Neural-network predictions for real and hypothetical materials.

| Formula | Symmetry | System | Functional | Remark | Result |
|---|---|---|---|---|---|
| As₄Pb₃Sn | Pmmn, No. 59 | (001) surface | ML-RPBE | - | OH adsorption energy (RPBE) 0.5 eV |
| CeO₈Ti₃ | P1, No. 1 | Gd_{Ce} center, in the growth environment that most promotes this defect | ML-r²SCAN with HSE06 band edges | further charges may be stable | energy of defect formation with the Fermi level at the gap centre 0.2 eV |